Estimated by a model fitted to DFT

estimated r2SCAN+rVV10 run on Hf(0001) on a Sr-terminated SrHfO₃(010) substrate (remark: this method failed a lab check: a work of adhesion's change between two substrates) finished: work of separation = 1.41 J/m²
estimated r2SCAN+rVV10 run on CaSnF₆(011̄2)/InSe(0001) [P6₃/mmc] interface finished: work of separation = 0.15 J/m²
estimated r2SCAN+rVV10 run on Au(111) on a RuB₂(110) substrate (remark: this method has passed no lab check, and failed one on pairs that react) finished: work of separation = 2.53 J/m²
estimated r2SCAN+rVV10 run on Fm-3m ScAs(100) on P63/mmc Mg(0001) finished: work of separation = 1.1 J/m²
estimated r2SCAN+rVV10 run on TiAl₃(112)/LiPd(101̄0) interface finished: work of separation = 3.4 J/m²
estimated r2SCAN+rVV10 run on Cmcm YGe(010) on Cmcm ZrSi2(010) finished: work of separation = 2.63 J/m²
estimated r2SCAN+rVV10 run on FeRh(110)/ZnTiO₃(101̄4) interface (remark: this method failed a lab check: work of separation) finished: work of separation = 2 J/m²
estimated r2SCAN+rVV10 run on R-3m CuCrO2(1-102) on Pa-3 PtP2(100) finished: work of separation = 1.28 J/m²
estimated r2SCAN+rVV10 run on IrGe(011)/TbHg(100) interface finished: work of separation = 3.52 J/m²
estimated r2SCAN+rVV10 run on HfSiS(001)/Pd₁₆S₇(110) interface finished: work of separation = 1.43 J/m²
estimated r2SCAN+rVV10 run on InBi(102)/TiSi(110) interface finished: work of separation = 1.29 J/m²
estimated r2SCAN+rVV10 run on LaCd(111)/LiF(100) interface (remark: this method failed a lab check: work of separation) finished: work of separation = 0.44 J/m²
estimated r2SCAN+rVV10 run on P6222 NbSi2(0001) on Fm-3m Au(100) finished: work of separation = 2.88 J/m²
estimated r2SCAN+rVV10 run on CaSe(100)/FeSe₂(101) interface finished: work of separation = 0.69 J/m²
estimated r2SCAN+rVV10 run on Hf(0001) on a N-terminated Ti₃AlN(111) substrate (remark: this method has passed no lab check, and failed one on pairs that react) finished: work of separation = 4.19 J/m²
estimated r2SCAN+rVV10 run on P63/mmc AlTi4N3(0001) on R-3m Al4C3(0001) (remark: this method failed a lab check: work of separation) finished: work of separation = 2.5 J/m²
estimated r2SCAN+rVV10 run on Cmcm CrB(111) on P4/mbm Hf3Si2(100) finished: work of separation = 3.64 J/m²
estimated r2SCAN+rVV10 run on Pm-3m MgPd(100) on R-3m KLaS2(0001) (remark: this method failed a lab check: work of separation) finished: work of separation = 0.36 J/m²
estimated r2SCAN+rVV10 run on YSe(100)/Zr(0001) interface finished: work of separation = 1.89 J/m²
estimated r2SCAN+rVV10 run on Ir₂P(100)/NbRuSb(100) interface (remark: this method failed a lab check: work of separation) finished: work of separation = 4.15 J/m²
estimated r2SCAN+rVV10 run on Ti(0001)/SrMg₂N₂(101̄1) interface (remark: this method failed a lab check: work of separation) finished: work of separation = 1.62 J/m²
estimated r2SCAN+rVV10 run on Pd₇Se₄(100)/CoAl(100) interface finished: work of separation = 3.63 J/m²
estimated r2SCAN+rVV10 run on PrB₆(111)/ThRh₃(111) interface finished: work of separation = 3.87 J/m²
estimated r2SCAN+rVV10 run on Cu(111) on a Sc-terminated ScB₂(112̄1) substrate (remark: this method has passed no lab check, and failed one on pairs that react) finished: work of separation = 2.43 J/m²